Task: estimate the ML-r²SCAN+rVV10 result for the neutral point defect V_S in ZnLu2S4 in Fd-3m, no. 227 (S-rich regime).
Answer: defect formation energy 3.98 eV

Q: What does ML-r²SCAN+rVV10 give for Cd14Sr14Cs3SbAs21 in Cc, no. 9?
A: The m_h* is 1.80 m_e.

Q: What does ML-r²SCAN give for MnMgTeO6 in P-31c, no. 163?
A: The ε(0) is 11.5.

Task: estimate the ML-r²SCAN result for a (101)-oriented surface of Ni4Zr2HfP4 in Pm, no. 6.
Answer: E_surf 1.72 J/m²

Q: What does ML-r²SCAN give for a-Fe-Ni-Ta-W (24 at.% Ni, 19 at.% Ta and 11 at.% W, balance Fe) (remark: a learned potential made the glass; the modulus is about 15% above a fully relaxed glass's)?
A: The modulus of elasticity in tension is 153 GPa.

Q: What does ML-r²SCAN give for BiNa2SbO6 in Pm, no. 6 (remark: without LO-TO splitting)?
A: The top zone-centre optical mode is 712 cm^-1.

Q: What does ML-r²SCAN give for a dilute Ga impurity in manganese metal in I-43m, no. 217?
A: The impurity solution energy relative to its pure element is -0.76 eV.

Q: What does ML-r²SCAN give for the NbPt/a-ZrO2 interface, with 4.5 interfacial O atoms per nm² (remark: a learned potential made the glass)?
A: The unrelaxed work of separation is 3.81 J/m².

Q: What does ML-r²SCAN give for PrHfNbO6 in P312?
A: The average lattice thermal conductivity κ_L at 300 K without isotope scattering (Boltzmann transport equation, r2SCAN) is 3.7 W/(m·K).

Task: estimate the ML-r²SCAN+rVV10 with HSE06 band edges result for Cu(001) deposited on MgO(001) (rock salt type).
Answer: φ_Bn 3.48 eV

Q: What does ML-r²SCAN give for a (011)-oriented surface of Ir5Sr in Cmmm, no. 65?
A: The workfunction is 3.76 eV.

Task: estimate the ML-r²SCAN result for Sn4Cu in I4_1/acd, no. 142.
Answer: shear modulus of elasticity 16.9 GPa